Properties predicted by machine learning

ScMg2Ge (101) (space group P4/mmm)
functional: an ML model of the study of adsorption in HSE06 (starting from r2SCAN's structures)
adsorption energy of OH by HSE06: -2.10 eV

Pt3GaGe2 (10-10) (space group P6/mmm)
functional: ML-BEEF-vdW, on RPBE's structures
adsorption energy of H by BEEF-vdW: -0.16 eV

Tm6P2Pd9Pt (001) (space group P4/mmm)
functional: ML-RPBE
adsorption energy of H by RPBE: -0.30 eV

Hf2RhB2 (110) (space group Pnnm)
functional: ML-RPBE
adsorption energy of H by RPBE: -0.85 eV

YZrO2N (310) (space group Pna21)
functional: ML-RPBE
adsorption energy of H by RPBE: -0.11 eV

Gd2In2Cd (201) (space group Cmmm)
functional: ML-r2SCAN
adsorption energy of H by r2SCAN: -0.60 eV

ScVO4 (space group Cmcm), (100) surface
functional: ML-RPBE
adsorption energy of NH3 by RPBE: -0.90 eV

Mn7Fe21Ni2 (101) (space group C2)
functional: ML-r2SCAN
adsorption energy of H2O by r2SCAN: -0.70 eV